Estimated by a model fitted to DFT

ScPtSb(110) [F-43m]/InSb(110) [F-43m] interface by ML-predicted r²SCAN+rVV10 => work of separation 1.69 J/m²
FeCo(110) [Pm-3m]/CaNb₂O₆(100) [Pbcn] interface by ML-predicted r²SCAN+rVV10 (remark: this method failed a lab check: work of separation) => work of separation 0.51 J/m²
Sc(0001) on LaGaO3(010) (orthorhombic perovskite structure) by ML-predicted r²SCAN+rVV10 (remark: this method failed a lab check: a work of adhesion's change between two substrates) => work of separation 4.84 J/m²
MnSb(10-10) [P6₃/mmc]/CdTe(110) [F-43m] interface by ML-predicted r²SCAN+rVV10 (remark: this method failed a lab check: work of separation) => work of separation 0.51 J/m²
GdSb(100) [Fm-3m]/Co(111) [Fm-3m] interface by ML-predicted r²SCAN+rVV10 => work of separation 2.57 J/m²
P63/mmc PtSb(10-10) on Pnma SrRuO3(010) by ML-predicted r²SCAN+rVV10 => work of separation 1.07 J/m²
NdZn(111) [Pm-3m]/CoSi(100) [P2₁3] interface by ML-predicted r²SCAN+rVV10 => work of separation 2.93 J/m²
YP(100) [Fm-3m]/Rh₂P(110) [Fm-3m] interface by ML-predicted r²SCAN+rVV10 => work of separation 1.83 J/m²
Fd-3m LaMg2(100) on P63/mmc Ti2InN(0001) by ML-predicted r²SCAN+rVV10 => work of separation 2.55 J/m²
I4/mcm TiSb2(101) on P4/mmm MnIr(112) by ML-predicted r²SCAN+rVV10 => work of separation 2.92 J/m²
Co₂B(101) [I4/mcm]/KMgF₃(100) [Pm-3m] interface by ML-predicted r²SCAN+rVV10 (remark: this method failed a lab check: work of separation) => work of separation 0.8 J/m²
Bi₄Se₃(0001) [R-3m]/RbSmS₂(0001) [R-3m] interface by ML-predicted r²SCAN+rVV10 (remark: this method failed a lab check: work of separation) => work of separation 0.26 J/m²
InAs(110) [F-43m]/Sc₂Te₃(001) [Fddd] interface by ML-predicted r²SCAN+rVV10 => work of separation 0.96 J/m²
Fm-3m ThSe(100) on Pnma Pt2Ge3(100) by ML-predicted r²SCAN+rVV10 => work of separation 2.08 J/m²
R-3c LaCuO3(01-12) on P-3m1 TiTe2(0001) by ML-predicted r²SCAN+rVV10 => work of separation 0.57 J/m²
PdGa(110) [P2₁3]/TlBr(110) [Pm-3m] interface by ML-predicted r²SCAN+rVV10 (remark: this method failed a lab check: work of separation) => work of separation 0.86 J/m²
Sc₃InN(100) [Pm-3m]/Ag₃Sn(001) [Pmmn] interface by ML-predicted r²SCAN+rVV10 => work of separation 2.08 J/m²
MgPd(111) [Pm-3m]/V₃B₄(110) [Immm] interface by ML-predicted r²SCAN+rVV10 => work of separation 3.06 J/m²
Fm-3m LiF(100) on I4/mmm Ba2HfS4(101) by ML-predicted r²SCAN+rVV10 => work of separation 0.32 J/m²
Pnnm Pd2B(010) on Pnma CaZrO3(100) by ML-predicted r²SCAN+rVV10 (remark: this method failed a lab check: work of separation) => work of separation 1.26 J/m²
MoSe₂(0001) [P6₃/mmc]/BaMoO₄(101) [I4₁/a] interface by ML-predicted r²SCAN+rVV10 => work of separation 0.3 J/m²
Mg(10-10) [P6₃/mmc]/NbN(10-10) [P-6m2] interface by ML-predicted r²SCAN+rVV10 => work of separation 1.71 J/m²
Pm-3m LaSn3(110) on I4/mmm In(101) by ML-predicted r²SCAN+rVV10 => work of separation 1.15 J/m²
Pa-3 MgTe2(110) on P21/m ZrS3(001) by ML-predicted r²SCAN+rVV10 => work of separation 0.21 J/m²